Q: What does ML-r2SCAN meta-GGA give for Au7P10Br in P-31m?
A: The widest phonon gap is 58 cm-1.

Q: What does ML-r²SCAN+U give for TlMnPO₄ in #62?
A: The widest phonon gap is 314 cm-1.

Task: estimate the ML-r²SCAN+rVV10 result for Tl₆Sn₄Sb₆TeS₂₂ in #2.
Answer: widest phonon gap 17 cm-1

Task: estimate the ML-r2SCAN meta-GGA result for BaAg₂Y₂ in #139.
Answer: widest phonon gap 3 cm-1

Q: What does ML-r2SCAN meta-GGA give for Cd₃AsS₄Br in #186?
A: The widest phonon gap is 46 cm-1.

Q: What does ML-r²SCAN+rVV10 give for NaMnSb in #129?
A: The widest phonon gap is 4 cm-1.

Task: estimate the ML-r2SCAN meta-GGA result for Cs₂CdGa₂O₆Cl₂ in #8.
Answer: widest phonon gap 238 cm-1

Task: estimate the ML-r²SCAN+rVV10 result for Mg₁₁UPb₃Se₁₄S₂ in #167.
Answer: widest phonon gap 10 cm-1

Q: What does ML-r2SCAN meta-GGA give for AgTiO(AsO4) in Pnma?
A: The widest phonon gap is 137 cm-1.

Q: What does ML-r2SCAN meta-GGA give for K₆Sr₃Ta₉Si₂O₂₅ in #2?
A: The widest phonon gap is 62 cm-1.

Q: What does ML-r2SCAN meta-GGA give for Ba3BiO6 in R-3?
A: The widest phonon gap is 70 cm-1.

Task: estimate the ML-r2SCAN meta-GGA result for Ga(SeO₄)F in #15.
Answer: widest phonon gap 257 cm-1

Q: What does ML-r2SCAN meta-GGA give for RaCdMnS₃ in #63?
A: The widest phonon gap is 18 cm-1.

Task: estimate the ML-r2SCAN meta-GGA result for Ba₃SrCuB₄O₁₁ in #12.
Answer: widest phonon gap 199 cm-1

Q: What does ML-r2SCAN meta-GGA give for LaSr2NbN4 in Pmn21?
A: The widest phonon gap is 77 cm-1.

Q: What does ML-r2SCAN meta-GGA give for Ba₂PtTiO₆ in #14?
A: The widest phonon gap is 96 cm-1.

Task: estimate the ML-r2SCAN meta-GGA result for CaY₂Ag₂O₅ in #59.
Answer: widest phonon gap 5 cm-1

Task: estimate the ML-r2SCAN meta-GGA result for Nb₄ZnPt₃ in #194.
Answer: widest phonon gap 3 cm-1

Task: estimate the ML-r2SCAN meta-GGA result for Ir₂S₂F₃ in #15.
Answer: widest phonon gap 26 cm-1

Q: What does ML-r²SCAN+rVV10 give for AgHo₅Se₈ in #216?
A: The widest phonon gap is 8 cm-1.

Task: estimate the ML-r2SCAN meta-GGA result for V₂Se₂O₉ in #9.
Answer: widest phonon gap 50 cm-1

Task: estimate the ML-r2SCAN meta-GGA result for PdB in #123.
Answer: widest phonon gap 125 cm-1

Task: estimate the ML-r²SCAN+rVV10 result for In6Te7 in P21/m.
Answer: widest phonon gap 2 cm-1

Q: What does ML-r2SCAN meta-GGA give for Nd₃NiGaSe₇ in #173?
A: The widest phonon gap is 28 cm-1.